Estimates, from a fitted model

For each compound: ML-estimated fundamental band gap [eV]; ML-estimated ε_∞; ML-estimated thermal conductivity [W/m·K]; ML-estimated volume per atom [Å³]; ML-estimated Debye temperature θ_D [K]
Mg(BF4)F, 11.04 1.70 4.21 12.2 418
SrZr0.04Ti0.96O3, 3.22 5.3 8.0 11.9 513
YbMn0.99Ni0.01O3, 1.38 5.8 3.27 11.4 444
Mg3Sb2Au, 0.55 15.9 1.91 24 244
Ba2YBiS5, 1.92 6.4 0.71 27 241
RbTa3(MoO6)2, 1.92 4.69 3.20 13.6 375
Cs2Si1.7Sn0.3Hg3S8, 2.84 4.87 0.419 28 161
Cu2ZnSn0.83Ge0.17S4, 1.57 7.3 3.74 19.8 315